# Surrogate-model predictions for real and hypothetical materials

Task: estimate the ML model of an optimally tuned hybrid with spin-orbit coupling result for Ba3Sc2TeO9 (P21).
Answer: estimated energy gap 5.75 eV